Estimates, from a fitted model

Columns: ML-estimated Debye θ [K]; ML-estimated thermal conductivity [W m⁻¹ K⁻¹]
Gd0.75Y0.25MgPt: 214 13.6
LaAl1.11Ni3.89: 369 20.6
Pt0.94Cd0.06: 239 50
Ir$_{0.8827}$Fe$_{0.0273}$Se$_{2}$: 240 4.37
La$_{2}$TiNi$_{4}$SbAs$_{4}$: 320 8.1
Ca$_{3}$V$_{1.94}$P$_{0.06}$O$_{8}$: 464 3.06
Sr$_{0.94}$Ba$_{0.06}$Co$_{1.86}$As$_{2}$: 271 12.3
CeAgSi2: 319 7.4
SrFe0.39Ni0.61O3: 421 3.13
As$_{0.096}$Li$_{2.304}$In$_{0.8}$Ag$_{0.8}$: 253 44.2
NaZn$_{6.5}$In$_{6.5}$ (No. 226): 223 31.4
Mg$_{0.25}$GeFe$_{2.39}$Te$_{2}$: 235 1.86
TmAs$_{2}$ (No. 139): 264 8.0
CuRh$_{2}$Se$_{3.84}$Te$_{0.16}$: 195 1.82
LaAgNi$_{4}$: 315 25.0
LuMgCo$_{4}$: 316 18.3